Approximate values from a learned model (not first-principles results):

Calculations on the K₂Pd₃PtO₆(0001) surface (R-3m, rhombohedral) with ML-r²SCAN yield an ionisation energy of 1.26 eV.
Calculations on CoGaAlS4 (P4122) with ML-HSE yield an ε_inf of 6.67.
Calculations on Sc₂TlP (P6₃/mmc, hexagonal) with ML-GGA-PBEsol yield an elastic shear modulus of 43.1 GPa.
With ML-r2SCAN with HSE06 band edges, we obtain for Al on the Zn site in zinc monoxide (P6₃mc, hexagonal) (remark: further charges may be stable) a (+/0) level relative to the valence band maximum of 2.45 eV.
With ML-r²SCAN, we obtain for the Zn₉PdRh₂(310) surface (C2/m, monoclinic) an E_vac − E_F of 4.57 eV.
With ML-r2SCAN and HSE06, we obtain for Y₂Cu(SeO₄)₂(TeO₃)₂ (P-1, triclinic) an ε_inf of 3.39.
Calculations on the Sr₂La₁₀CuRu₂(21-30) surface (P-3m1, trigonal) with ML-r²SCAN yield an E_vac − E_F of 2.65 eV.
With ML-r2SCAN+rVV10, we obtain for Ga2Ag2TeSe33S6 (C2) a bulk modulus B_0 of 18.2 GPa.
Calculations on a-Se₃₄As₂₇S₂₄Ga₁₅ with an ML model of a learned potential yield a density of 3.98 g/cm^3.
Calculations on Mg₂In₈Ga (P4/mmm, tetragonal) with ML-r²SCAN yield an intraband plasma frequency of 7.28 eV.
Calculations on the La₂SiO₅(100)/CaCO₃(10-14) heterojunction with ML-r2SCAN+rVV10 with HSE06 band edges yield a valence band step from CaCO₃ to La₂SiO₅ of 0.30 eV.
Calculations on the Sc₃Co₄Cu₂In₃(01-13) surface (P-3m1, trigonal) with ML-r²SCAN yield an E_vac − E_F of 4.02 eV.
Calculations on amorphous Dy0.7Sc0.3O0.91S0.39 on 4H-SiC with ML-r2SCAN with hybrid band edges (remark: a learned potential made the glass; this method failed a lab check; 4f levels left out) yield a conduction band step from 4H-SiC to Dy₀.₇Sc₀.₃O₀.₉₁S₀.₃₉ of -0.09 eV.
With ML-r2SCAN+U+rVV10, we obtain for CoBr2·2H2O (C2/m) an electron band mass of 20.3 m_e.
Calculations on the (111) surface of Sr4InP (C2/c) with ML-RPBE yield an adsorption energy of atomic oxygen at the GGA-RPBE level of -1.98 eV.
With ML-HSE, we obtain for Rb3Cr(OH)6 (R-3c) a predicted band gap E_g of 4.56 eV.
With ML-r2SCAN+rVV10, we obtain for VW₄ (P2₁/m, monoclinic) a bulk modulus B_0 of 302 GPa.
With ML-r²SCAN, we obtain for the Li₃Dy₃Y₁₀Co₇Ag₂(01-12) surface (P3m1, trigonal) an E_vac − E_F of 3.04 eV.
Calculations on a-S₅₃Ga₂₁Ge₁₃As₁₃ with ML-r2SCAN+D3 (remark: a learned potential made the glass) yield a predicted band gap E_g excluding band-tail states of 2.00 eV.
With ML-r2SCAN+rVV10, we obtain for the interchange of one Mg atom and one Cu atom in Cu₂MgGeTe₄ (I-42m, tetragonal) (charge: 0) a defect formation energy E_form of a closely spaced antisite pair of 0.21 eV.
Calculations on the orthorhombic perovskite BaTiO₃(100)/AlGaN₂(100) [wurtzite (11-20)] heterojunction with ML-r2SCAN+rVV10 with HSE06 band edges yield a valence band step from AlGaN₂ to BaTiO₃ of -1.13 eV.
Calculations on K9V2Fe3Pt4S21 (P21/c) with ML-r2SCAN+rVV10 and HSE06 yield a static dielectric constant ε_0 of 8.7.
Calculations on La₇Rh₄Pt (Cm, monoclinic) with ML-r²SCAN yield a formation enthalpy of -0.77 eV/atom.
With ML-r2SCAN+rVV10, we obtain for Ta₂Co₂AlSb (I-42d, tetragonal) a direction-averaged coefficient of linear thermal expansion (CLTE) at room temperature of 6.1 10⁻⁶/K.
With ML-r²SCAN, we obtain for the (001) surface of Rh4Si3P (Pm) an E_vac − E_F of 4.71 eV.
Calculations on BaOs2O6 (P-31m) with ML-r²SCAN yield a bulk modulus B_0 of 103 GPa.
Calculations on CeTh₃Zr₈N₁₆ (Fdd2, orthorhombic) (carriers: holes) with ML-HSE06 with spin-orbit coupling where it matters, averaged at 300 K, over all directions yield a direction-averaged hole mass from HSE06 of 1.13 m_e.
With ML-r²SCAN, we obtain for yttrium aluminium garnet (Ia-3d, cubic) (T = 300 K) a lattice thermal conductivity without isotope scattering of 10.4 W/m-K.
Calculations on C on the N site in indium mononitride (P6₃mc, hexagonal) with ML-HSE (remark: further charges may be stable) yield a (+/0) level relative to the valence band maximum of 0.25 eV.
With ML-r2SCAN+rVV10, we obtain for a-Se₇₀In₂₃S₇ (remark: a learned potential made the glass) a Young's modulus (Y) of 23.0 GPa.
Calculations on the Zr₃N₂(10-11) surface (P-3m1, trigonal) with an ML model of the study of adsorption in HSE06+D4 (starting from r2SCAN's structures) yield a hydrogen adsorption energy E_ads at the HSE06-D4 level of -1.60 eV.
Calculations on a-SiO₂–Al₂O₃–Ta₂O₅ (52.9 mol% SiO₂, 25 mol% Al₂O₃, 22.1 mol% Ta₂O₅) with ML-HSE (remark: a learned potential made the glass) yield a predicted bandgap with tail states of 4.93 eV.